Estimates for ideal, clean interfaces

Within ML-r2SCAN+rVV10, SiO2(001) [I-42d] with a NiTiO3(10-11) overlayer is found to have a work of separation of 2.67 J/m².

Pd(110) with a TaP(103) overlayer was studied in ML-r2SCAN+rVV10, where its work of separation equals 3.61 J/m².

ZnCN2(110) with a FeCo(110) overlayer was studied in ML-r2SCAN+rVV10 (remark: this method failed a lab check: work of separation), where its work of separation equals 1.21 J/m².

MgNb2O6(100) with a BeSe(110) overlayer was studied in ML-r2SCAN+rVV10, where its work of separation equals 0.78 J/m².

Within ML-r2SCAN+rVV10, rock-salt NbN(100) with a VIr3(100) overlayer is found to have a work of separation of 3.86 J/m².

Within ML-r2SCAN+rVV10, YCrO3(001) with a CaPdF6(01-12) overlayer is found to have a work of separation of 1.5 J/m².

InAs(110) with a SrY2O4(001) overlayer was studied in ML-r2SCAN+rVV10, where its work of separation equals 0.67 J/m².

Within ML-r2SCAN+rVV10, BaAg2(121) with a MoB(001) overlayer is found to have a work of separation of 1.96 J/m².

RbCl(100) with a MoP(10-11) overlayer was studied in ML-r2SCAN+rVV10 (remark: this method failed a lab check: work of separation), where its work of separation equals 0.46 J/m².

the interface between Pt(111) and C-ended antiperovskite-type Ti3AlC(001) was studied in ML-r2SCAN+rVV10 (remark: this method has passed no lab check, and failed one on pairs that react), where its work of separation equals 4.73 J/m².

Within ML-r2SCAN+rVV10, P6/mmm LaGa2(0001) on Fd-3m LaNi2(100) is found to have a work of separation of 2.76 J/m².

Within ML-r2SCAN+rVV10, Ta(111) with a Gd2BiO2(001) overlayer is found to have a work of separation of 3.14 J/m².